A fitted model's guesses for possibly hypothetical materials

ML-r²SCAN predicts that the Na2HgSn (131) surface [Cmcm] has an E_vac − E_F of 3.32 eV.